| Compound | Space group | Theory | Product of resistivity and electron mean free path along the least favourable axis [×10⁻¹⁶ Ω m²] |
|---|---|---|---|
| SrZr4ZnGe6Ir3 | P4mm, no. 99 | ML-r2SCAN | 72 |